compound; symmetry; theory; E_form [eV/atom]
Ag₄Ge₂₄K₆Nb₁₁Ni; No. 123; ML-DFT (r2SCAN); -0.26